Estimates for ideal, clean interfaces

When PdAs₂(110)/CrB(021) is calculated with surrogate r²SCAN+rVV10, the work of separation is 3.11 J/m².
When Nb₃Au(100)/W₂B(101) is calculated with surrogate r²SCAN+rVV10, the work of separation is 5.23 J/m².
When WC(10-10)/Ca₄As₂O(101) is calculated with surrogate r²SCAN+rVV10 (remark: this method failed a lab check: work of separation), the work of separation is 1.57 J/m².
When a film of Ga(010) on tugarinovite-type MoO₂(−101) is calculated with surrogate r²SCAN+rVV10 (remark: this method has passed no lab check, and failed one on pairs that react), the work of separation is 1.23 J/m².
When CoF₂(101)/BaS(100) is calculated with surrogate r²SCAN+rVV10, the work of separation is 0.83 J/m².
When Pt₂Si(112)/AlF₃(10-14) is calculated with surrogate r²SCAN+rVV10 (remark: this method failed a lab check: work of separation), the work of separation is 0.33 J/m².
We ran surrogate r²SCAN+rVV10 on Al3Sc(111) on MoSi-ended Mo3Si(001) (A15 structure) (remark: this method has passed no lab check, and failed one on pairs that react) and found that its work of separation is 3.16 J/m².
We ran surrogate r²SCAN+rVV10 on Ru(10-10)/Ca₂Si(001) (remark: this method failed a lab check: work of separation) and found that its work of separation is 3.02 J/m².